Estimates for ideal, clean interfaces

Cmcm Pd3Te2(021) on C2/m Lu2Si2O7(110) was studied in ML-estimated r²SCAN+rVV10 (remark: this method failed a lab check: work of separation), where its work of interfacial separation equals 0.65 J m-2.
a film of tetragonal ZnGa₂Te₄(100) on orthorhombic FeSe₂(101) was studied in ML-estimated r²SCAN+rVV10, where its work of interfacial separation equals 0.49 J m-2.